| Formula | Symmetry | Case | Functional | Remark | Result |
|---|---|---|---|---|---|
| hexagonal C | P63/mmc, hexagonal | dilute point defect O_C | ML-r2SCAN+rVV10 | - | E_sol relative to the pure solute element 3.23 eV |
| cubic ZrRuSe | F-43m, cubic | - | ML-r²SCAN | - | predicted Eg 0.54 eV |
| Pnma LaYO3(100) on Pnma YAlO3(100), fit 2 | - | - | ML-r2SCAN+rVV10 | this method failed a lab check | work of separation per unit area 2.88 J/m^2 |
| triclinic Na2V3Ge2Se5S6 | P1, triclinic | - | ML-HSE06 | - | predicted Eg 1.68 eV |
| triclinic BaLa4SnIr2O12 | P-1, triclinic | - | ML-r²SCAN | - | me* 1.96 m_e |
| Cd(0001) contact to 1L SnS2 | - | - | ML-r2SCAN+rVV10 | - | unrelaxed W_sep 0.55 J/m^2 |
| (11-21)-oriented trigonal Re2B6W7C6 surface | P3m1, trigonal | - | ML-RPBE | - | nitrogen adsorption energy calculated with the RPBE functional -1.28 eV |
| TiN(001) on KBr(001) (rock salt structure) | - | - | ML-r2SCAN+rVV10 | this method failed a lab check | interface separation energy 0.32 J/m^2 |